Machine-learning estimates (not calculations).

Crystal	Space group	System	Method	Remark	Result
glassy Ge₇As₂₆Te₅₅Se₁₂ (at.%)	-	-	ML-r2SCAN+rVV10	a learned potential made the glass	formation energy 0.07 eV atom⁻¹
ZrO(SO₄) (zirconyl sulfate)	P4/mmm	(203) facet	ML-r2SCAN+U	-	IP 8.22 eV
P₃Zn₇	C2/m	-	ML-r2SCAN meta-GGA	-	formation energy per atom -0.06 eV atom⁻¹
CaF₅Ru	C2/c	lithium substitutional on calcium (Li_Ca)	ML-DD-RSH-CAM	further charges may be stable	(−1/0) level relative to the valence band maximum 2.68 eV